Machine-learning estimates, not calculations

Ce(111)/TaN-ended ε-TaN-structured TaN(0001) stack by estimated r²SCAN+rVV10 (remark: this method has passed no lab check, and failed one on pairs that react) → ideal work of separation 3.71 J m-2
Gd₂BiO₂(103) (I4/mmm)/Ti₈Se₃(001) (C2/m) by estimated r²SCAN+rVV10 → ideal work of separation 2.19 J m-2
ZnSiO₃(100) (C2/c)/InSe(0001) (R3m) by estimated r²SCAN+rVV10 → ideal work of separation 0.41 J m-2
TiS₃(001) (P2₁/m)/B₆P(101̄1) (R3̄m) by estimated r²SCAN+rVV10 → ideal work of separation 1.55 J m-2
Pnma Sb2S3(101) on Fm-3m LiH(100) by estimated r²SCAN+rVV10 → ideal work of separation 0.38 J m-2
Pnma ZrPtGe(101) on Fm-3m Al(110) by estimated r²SCAN+rVV10 → ideal work of separation 2.66 J m-2
Ti(101̄0) (P6₃/mmc)/Sn(100) (I4₁/amd) by estimated r²SCAN+rVV10 → ideal work of separation 3.13 J m-2
Ta₃S₂(010) (Aem2)/RbNdSe₂(101̄4) (R3̄m) by estimated r²SCAN+rVV10 (remark: this method failed a lab check: work of separation) → ideal work of separation 0.39 J m-2